Q: What does ML-r2SCAN give for Mn solute in hcp Co at 750 K?
A: The grain boundary segregation free energy is -0.22 eV.

Q: What does ML-r2SCAN give for the Ca impurity in Al at T = 500 K?
A: The grain boundary segregation free energy is -1.11 eV.

Q: What does ML-r2SCAN give for the V impurity in Rh at T = 850 K?
A: The grain boundary segregation free energy is -0.12 eV.

Task: estimate the ML-r2SCAN result for Cr solute in hcp Co at 750 K.
Answer: grain boundary segregation free energy -0.17 eV

Task: estimate the ML-r2SCAN result for the Mg impurity in Ru at T = 400 K.
Answer: grain boundary segregation free energy -0.60 eV

Q: What does ML-r2SCAN give for the Sb impurity in Ir at T = 450 K?
A: The grain boundary segregation free energy is -1.08 eV.

Task: estimate the ML-r2SCAN result for the F impurity in Ir at T = 500 K.
Answer: grain boundary segregation free energy -1.58 eV

Task: estimate the ML-r2SCAN result for V in Al at 550 K.
Answer: grain boundary segregation free energy -0.22 eV

Task: estimate the ML-r2SCAN result for the Se impurity in Pd at T = 550 K.
Answer: grain boundary segregation free energy -0.74 eV

Task: estimate the ML-r2SCAN result for the C impurity in Mo at T = 900 K.
Answer: grain boundary segregation free energy -2.19 eV

Q: What does ML-r2SCAN give for the H impurity in Au at T = 800 K?
A: The grain boundary segregation free energy is -0.12 eV.

Q: What does ML-r2SCAN give for the Hg impurity in Pd at T = 550 K?
A: The grain boundary segregation free energy is -0.24 eV.

Task: estimate the ML-r2SCAN result for the Re impurity in Ni at T = 750 K.
Answer: grain boundary segregation free energy -0.16 eV

Task: estimate the ML-r2SCAN result for the Au impurity in Cu at T = 550 K.
Answer: grain boundary segregation free energy -0.33 eV

Task: estimate the ML-r2SCAN result for the Cd impurity in Ir at T = 850 K.
Answer: grain boundary segregation free energy -0.79 eV

Q: What does ML-r2SCAN give for I in Ru at 900 K?
A: The grain boundary segregation free energy is -1.40 eV.

Q: What does ML-r2SCAN give for the Hf impurity in Rh at T = 450 K?
A: The grain boundary segregation free energy is -0.37 eV.

Task: estimate the ML-r2SCAN result for the H impurity in Ti at T = 500 K.
Answer: grain boundary segregation free energy 0.01 eV

Q: What does ML-r2SCAN give for Ga in W at 750 K?
A: The grain boundary segregation free energy is -0.99 eV.

Task: estimate the ML-r2SCAN result for the Ti impurity in Au at T = 600 K.
Answer: grain boundary segregation free energy -0.13 eV

Task: estimate the ML-r2SCAN result for the Sc impurity in Pt at T = 900 K.
Answer: grain boundary segregation free energy -0.11 eV

Task: estimate the ML-r2SCAN result for Zr in Pt at 700 K.
Answer: grain boundary segregation free energy -0.16 eV

Q: What does ML-r2SCAN give for the Li impurity in Rh at T = 850 K?
A: The grain boundary segregation free energy is -0.26 eV.

Task: estimate the ML-r2SCAN result for the Ir impurity in Al at T = 900 K.
Answer: grain boundary segregation free energy -0.62 eV

Task: estimate the ML-r2SCAN result for the Tc impurity in Al at T = 800 K.
Answer: grain boundary segregation free energy -0.27 eV

Task: estimate the ML-r2SCAN result for Sn in Ru at 800 K.
Answer: grain boundary segregation free energy -0.69 eV

Q: What does ML-r2SCAN give for the Mo impurity in Ti at T = 450 K?
A: The grain boundary segregation free energy is -0.40 eV.

Q: What does ML-r2SCAN give for the Cd impurity in Ni at T = 600 K?
A: The grain boundary segregation free energy is -0.73 eV.

Task: estimate the ML-r2SCAN result for the Be impurity in Cu at T = 750 K.
Answer: grain boundary segregation free energy -0.40 eV

Q: What does ML-r2SCAN give for the Zn impurity in W at T = 550 K?
A: The grain boundary segregation free energy is -0.92 eV.

Task: estimate the ML-r2SCAN result for the In impurity in Ag at T = 800 K.
Answer: grain boundary segregation free energy -0.11 eV